The ML-estimated thermal conductivity of Tm0.85Tb0.15NiSb is 2.5 W/(m K). The ML-estimated volume modulus of Ta8O3 is 270 gigapascals. The ML-estimated band gap of Ca5Y3Pt2S9F9 is 1.4 eV. The ML-estimated band gap of selenium dibromide is 2.5 eV.